Estimates, from a fitted model

For each compound: ML-estimated mean atomic volume [Å³]; ML-estimated Debye temperature θ_D [K]; ML-estimated modulus of elasticity [GPa]
Cs4CoBr6 39.0, 123, 16.5
Bi0.75Er0.25RhC8O8F12 [No. 33] 14.49, 211, 18.3
W2BiYO9 13.75, 326, 116
B7H12O 9.12, 313, 13.9
HoCsGeS4 [No. 19] 27.3, 203, 35.3
Ir2Tb4S3O7 14.75, 316, 146
ZnRb2I4 44.2, 103, 12.8
GeH12C7 10.01, 255, 10.2
SnCd2Se4 28.2, 175, 38.2
AlCs2Cl6 31.2, 136, 12.3
Ba2ScNb0.96Ta0.04O6 13.93, 508, 243
BaPr2ZnO5 14.93, 375, 152
Al3Eu5S6O7 16.04, 343, 113
GaB5CBr6O4 22.8, 172, 17.3
Cl11RuS3 26.1, 156, 13.9
RhCo2Gd2 18.50, 222, 84